Machine-learning estimates

## Pt3Te2 in C2/c
ML-r2SCAN, from the Fermi surface results
average plasma frequency: 3.7 eV